Estimates, from a fitted model

Each compound, then its ML-estimated hardness [GPa]
bismuth antimonide Bi$_{0.94}$Sb$_{0.06}$ | 0.21
sodium carbide Na$_4$C$_{31}$ | 14
niobium scandium nitride Nb$_2$ScN | 8
Sb1 Tb1 Te1 | 2.4
GdO6 (space group Pm-3m) | 2.8
Al2O | 7.5
Si2Os | 14
gadolinium cobalt silicide Gd$_3$Co$_4$Si$_{13}$ | 8
Sc-Al-Ni compound ScAlNi | 7.1
titanium tantalum carbide Ti$_{0.66}$Ta$_{0.34}$C | 31
SrCdGe (space group P63/mmc) | 2.3
Cl1 Li4 O3 Rb3 (space group #11) | 1.5
CNbN3 | 6.4
tantalum niobium carbide Ta$_{0.94}$Nb$_{0.06}$C$_{0.94}$ | 18
Cu-Pd compound Cu$_{1.64}$Pd$_{0.36}$ | 2.9
RbCeEuTe3 (space group Pnma) | 1.2